monoclinic Mg3Au4Pd2 in C2/m by ML-r2SCAN => least unscreened plasma energy over polarisations 5.66 eV
tetragonal Y10Mg14Ni2Pd15 in I4/mmm by ML-r2SCAN => least unscreened plasma energy over polarisations 3.35 eV
monoclinic Ti2V6Rh in C2/m by ML-r2SCAN => least unscreened plasma energy over polarisations 2.80 eV
rhombohedral InSb3 in R-3m by ML-r2SCAN+rVV10 => least unscreened plasma energy over polarisations 3.90 eV